Estimates, from a fitted model

# ML-estimated static dielectric constant
SmNb3Sb3F33: 5.1
Pr2CaCrO6: 20.1
Ba$_{5}$Nb$_{2}$As$_{2}$O$_{15}$: 15.6
LuNO$_{3}$: 8.4
Ba$_{2}$ScTaCe$_{0.016}$O$_{6.032}$: 35.0
Ta$_{0.2}$Nb$_{0.8}$AgO$_{3}$: 209
La$_{2}$Zr$_{2}$GeO$_{9}$ (C2/m): 20.7
Sr$_{4}$PrB$_{3}$O$_{10}$ (Cm): 11.1